PbCa4Te3 (I4/mmm)
functional: ML-r2SCAN+rVV10
bulk modulus: 40.2 GPa

bismuth magnesium oxide (Bi2Mg6O9) (P-1, no. 2)
functional: ML-r2SCAN
bulk modulus: 86 GPa

Lu6As2P3Te (C2/m, no. 12)
functional: ML-r2SCAN
bulk modulus: 89 GPa

europium rhodium carbide (EuRh3C) (R32, no. 155)
functional: ML-r2SCAN
bulk modulus: 171 GPa

Zn6In18CuSn8Pd3 (Cmmm)
functional: ML-r2SCAN
bulk modulus: 58 GPa

Mg-Ag-Pt-Au compound Mg8Ag2PtAu3 (Cmmm, no. 65)
functional: ML-r2SCAN
bulk modulus: 78 GPa

calcium iridium gallium silicide (Ca3IrGa3Si2) (P-62m, no. 189)
functional: ML-r2SCAN
bulk modulus: 76 GPa

LaY5Sb6 (C2/m)
functional: ML-r2SCAN+rVV10
bulk modulus: 64 GPa

strontium titanium niobium oxide (Sr3TiNb2O9) (P-3m1, no. 164)
functional: ML-r2SCAN+U
bulk modulus: 184 GPa

silver scandium telluride (AgScTe2) (Fd-3m, no. 227)
functional: ML-r2SCAN+rVV10
bulk modulus: 59 GPa

calcium iridium phosphide (CaIr2P) (I4_1/amd, no. 141)
functional: ML-r2SCAN
bulk modulus: 167 GPa

Ba-Mn-Ga compound BaMn4Ga2 (Cmmm, no. 65)
functional: ML-r2SCAN
bulk modulus: 48.8 GPa